Estimated by a model fitted to DFT

Task: estimate the estimated r²SCAN+rVV10 result for tetragonal ZrSiSe(001) covered by orthorhombic LaRh(001).
Answer: work of interfacial separation 1.31 J m-2

Task: estimate the estimated r²SCAN+rVV10 result for rhombohedral CuRhO2(01-12) covered by rutile RuO2(100) (remark: this method failed a lab check: work of separation).
Answer: work of interfacial separation 1.98 J m-2